| Compound | Theory | Minimum interfacial distance [Å] |
|---|---|---|
| tetragonal Cu2ZnSnS4(001) with a cubic KZnF3(110) overlayer | ML-r2SCAN+rVV10 | 2.06 |
| trigonal Se(10-10) with a hexagonal TaB2(0001) overlayer | ML-r2SCAN+rVV10 | 2.47 |